Predictions of a model fitted to DFT for possibly hypothetical materials (not first-principles results):

We ran ML-DFT (r2SCAN) on CeMg (No. 123) and found that its plasma frequency ω<sub>p</sub> is 2.88 eV.

When ZrSi on InAlP2(110) is calculated with ML-DFT (r2SCAN), the areal energy density of the interface is 0.56 J m⁻².

When Zn<sub>2</sub>InGa<sub>3</sub>S<sub>8</sub> (No. 127) is calculated with ML-DFT (r2SCAN), the modulus of elasticity in shear is 31.4 GPa.

When melt-quenched amorphous Sc<sub>0.62</sub>Si<sub>0.31</sub>Al<sub>0.07</sub>O<sub>1.007</sub>N<sub>0.432</sub> is calculated with ML-DFT (r2SCAN) (remark: a learned potential made the glass), the energy of formation per atom is -2.76 eV/atom.

We ran ML-DFT (r2SCAN) on a dilute Hf dopant in bcc Mg and found that its solution energy E<sub>sol</sub> (elemental solute reference) is 0.90 eV.

When AmGa<sub>8</sub>O<sub>4</sub>(PO<sub>4</sub>)<sub>3</sub>F<sub>4</sub> (No. 1) is calculated with ML-r2SCAN+U, the E<sub>f</sub> is -2.43 eV/atom.

We ran ML-DFT (r2SCAN) on MgPdGaSn2 (I-4m2) and found that its plasma frequency ω<sub>p</sub> is 5.35 eV.

When a (10-11)-oriented surface of LaTaNb<sub>6</sub>GaAgO<sub>21</sub> (No. 146) is calculated with ML-DFT (r2SCAN), the IP is 6.82 eV.

We ran ML-r2SCAN+rVV10 on a (110)-oriented surface of Ag<sub>3</sub>PO<sub>4</sub> (No. 31) and found that its specific surface energy is 0.58 J m⁻².

When a neutral Se vacancy in MgMn2Se3 (P63/mcm) (Se-rich) is calculated with ML-r2SCAN+rVV10, the formation energy E<sub>f</sub> is 3.81 eV.

We ran ML-DFT (r2SCAN) on a neutral Ba vacancy defect (Va<sub>Ba</sub>) in BaSc<sub>2</sub>V<sub>4</sub>SnO<sub>15</sub> (No. 182) (Ba-rich) and found that its formation energy E<sub>f</sub> is 8.33 eV.

We ran ML-r2SCAN+rVV10 on melt-quenched amorphous Ge<sub>42</sub>Sb<sub>12</sub>Te<sub>46</sub> (remark: a learned potential made the glass) and found that its ΔE<sub>form</sub> is 0.08 eV/atom.